Estimates, from a fitted model

# ML-estimated elastic constant C44 [gigapascals]; ML-estimated bulk modulus [GPa]; ML-estimated highest phonon frequency [cm⁻¹]; ML-estimated formation enthalpy [eV/atom]
Ti0.02Ni0.98 is 126 190 300 -0.03
Cl6Rb3Tb is 5.9 16.1 260 -2.42
CSe is 2.08 6.6 1200 0.64
HoNi2Si2C is 78 155 650 -0.62
NaPSe3 is 9.9 18.3 450 -0.55
Ag2Br5Cs2Tl is 6.3 18.7 150 -1.20
FeMnNi is 116 125 280 -0.10
TiCoGa2O6 is 76 178 750 -2.34